Estimates from a network trained on simulations for real and hypothetical materials

Compound & Functional & Remark & n-SBH [eV] \\
\hline
GaTe monolayer/CoSi2 (111) interface & ML-r2SCAN+rVV10 with HSE06 band edges & this method failed a lab check & 1.3 \\
antimonene monolayer/Pd (110) interface & ML-r2SCAN+rVV10 with HSE06 band edges & this method failed a lab check & 1.0 \\
monolayer ZrS3 on Bi(0001) & ML-r2SCAN+rVV10 with HSE06 band edges & this method failed a lab check & 0.1 \\
monolayer PtS2 on RhTe2 & ML-r2SCAN+rVV10 with HSE06 band edges & this method failed a lab check & 0.9 \\
MoSe2 monolayer/Nb (100) interface & ML-r2SCAN+rVV10 with HSE06 band edges & this method failed a lab check & 0.8 \\
WSe2 monolayer/NiSi2 (110) interface & ML-r2SCAN+rVV10 with HSE06 band edges & this method failed a lab check & 1.2 \\
monolayer ZrS2 on PdTe2 & ML-r2SCAN+rVV10 with HSE06 band edges & this method failed a lab check & 0.3 \\
SnSe2 monolayer/Rh (110) interface & ML-r2SCAN+rVV10 with HSE06 band edges & this method failed a lab check & 0.3 \\
MoSe2 monolayer/RuO2 (110) interface & ML-r2SCAN+rVV10 with HSE06 band edges & this method failed a lab check & 1.4 \\
Bi2Te3 monolayer/Zn (0001) interface & ML-r2SCAN+rVV10 with HSE06 band edges & this method failed a lab check & -0.7 \\
monolayer h-BN on PtTe & ML-r2SCAN+rVV10 with HSE06 band edges & this method failed a lab check & 3.6 \\
PtS2 monolayer/As (0001) interface & ML-r2SCAN+rVV10 with HSE06 band edges & this method failed a lab check & 0.4 \\
monolayer SnSe on NbN(100) & ML-r2SCAN+rVV10 with HSE06 band edges & this method failed a lab check & 0.3 \\
monolayer α-In2Se3 (tetrahedral In down) on Ti(0001) & ML-r2SCAN+rVV10 with HSE06 band edges & this method failed a lab check & 0.6 \\
MoS2 monolayer/Ti2CCl2 interface & ML-r2SCAN+rVV10 with HSE06 band edges & this method failed a lab check & 0.6 \\
ZrNCl monolayer/NbS2 interface & ML-r2SCAN+rVV10 with HSE06 band edges & this method failed a lab check & 1.7 \\
TiS3 monolayer/NiAl (110) interface & ML-r2SCAN+rVV10 with HSE06 band edges & this method failed a lab check & 0.1 \\
TiS3 monolayer/Cd (10-10) interface & ML-r2SCAN+rVV10 with HSE06 band edges & this method failed a lab check & 0.2 \\
phosphorene monolayer/PdBi2 interface & ML-r2SCAN+rVV10 with HSE06 band edges & this method failed a lab check & 0.3 \\
monolayer HfSe2 on VTe2 & ML-r2SCAN+rVV10 with HSE06 band edges & this method failed a lab check & 0.3 \\
ZrS2 monolayer/TaN (110) interface & ML-r2SCAN+rVV10 with HSE06 band edges & this method failed a lab check & 0.4 \\
monolayer ZrNCl on Pd(100) & ML-r2SCAN+rVV10 with HSE06 band edges & this method failed a lab check & 0.2 \\
GeS monolayer/Zn (0001) interface & ML-r2SCAN+rVV10 with HSE06 band edges & this method failed a lab check & 0.9 \\
WSe2 monolayer/NiAl (110) interface & ML-r2SCAN+rVV10 with HSE06 band edges & this method failed a lab check & 0.7 \\
Bi2Se3 monolayer/RhTe2 interface & ML-r2SCAN+rVV10 with HSE06 band edges & this method failed a lab check & -0.4 \\
MoSe2 monolayer/Hf (0001) interface & ML-r2SCAN+rVV10 with HSE06 band edges & this method failed a lab check & 0.8 \\
monolayer Sb2Te3 on Ru(0001) & ML-r2SCAN+rVV10 with HSE06 band edges & this method failed a lab check & -0.3 \\
WSi2N4 monolayer/IrO2 (110) interface & ML-r2SCAN+rVV10 with HSE06 band edges & this method failed a lab check & 2.2 \\
monolayer HfSe2 on Au(110) & ML-r2SCAN+rVV10 with HSE06 band edges & this method failed a lab check & 0.2 \\
MoSe2 monolayer/TiTe2 interface & ML-r2SCAN+rVV10 with HSE06 band edges & this method failed a lab check & 1.1 \\
antimonene monolayer/Ir (110) interface & ML-r2SCAN+rVV10 with HSE06 band edges & this method failed a lab check & 1.0 \\
MoSSe monolayer (Se side down)/Sc (10-10) interface & ML-r2SCAN+rVV10 with HSE06 band edges & this method failed a lab check & 0.9 \\